Machine-learning estimates, not calculations

rhombohedral Bi4Se3 (0001)/trigonal ZrS2 (0001) by ML-r2SCAN+rVV10 (remark: this method failed a lab check: work of separation) => separation work 0.35 J/m2
P-3m1 Ni2In3(0001) on Fm-3m HfN(100) by ML-r2SCAN+rVV10 => separation work 1.72 J/m2